Estimates for ideal, clean interfaces

formula & theory & remark & work of separation [J/m²] \\
\hline
V3Si(110)/NbB2(10-11) junction & surrogate r²SCAN+rVV10 & - & 4.3 \\
TaN-ended tungsten carbide-type TaN(10−11) with a La(111) overlayer & surrogate r²SCAN+rVV10 & this method has passed no lab check, and failed one on pairs that react & 3.2 \\
MnPt(001)/Fe3Al2Si4(021) junction & surrogate r²SCAN+rVV10 & - & 3.74 \\
HfMo2(111)/ZnSiO3(100) junction & surrogate r²SCAN+rVV10 & this method failed a lab check: work of separation & 3.55 \\
N-ended Ta2N(11−21) with a CuZn(110) overlayer & surrogate r²SCAN+rVV10 & this method has passed no lab check, and failed one on pairs that react & 2.02 \\
P21 Te2O5(100) on R3m ZrCl2(0001) & surrogate r²SCAN+rVV10 & - & 0.36 \\
R-3c Zr3O(10-11) on P-3m1 Ti2O(01-11) & surrogate r²SCAN+rVV10 & - & 2.76 \\
CuAu3(110)/Ag(111) junction & surrogate r²SCAN+rVV10 & - & 2.26 \\
TaP(101)/ScNiSb(110) junction & surrogate r²SCAN+rVV10 & this method failed a lab check: work of separation & 2.79 \\
Lu(10-10)/Ba4As2O(001) junction & surrogate r²SCAN+rVV10 & this method failed a lab check: work of separation & 1.23 \\
TiH2(101)/SiC2N4(111) junction & surrogate r²SCAN+rVV10 & this method failed a lab check: work of separation & 1.24 \\
R-3c Ni3C(01-12) on Fm-3m Co2FeAl(110) & surrogate r²SCAN+rVV10 & - & 3.94 \\
Cc Cu2SnS3(010) on P-4m2 InGaSb2(100) [zincblende (110)] & surrogate r²SCAN+rVV10 & - & 0.76 \\
cubic ZnS(100)/Cu2CdSnS4(001) junction & surrogate r²SCAN+rVV10 & - & 1.26 \\
YAg(110)/Sc2S3(001) junction & surrogate r²SCAN+rVV10 & this method failed a lab check: work of separation & 1.89 \\
V3Sn(100)/GaF3(10-14) junction & surrogate r²SCAN+rVV10 & this method failed a lab check: work of separation & 1.83 \\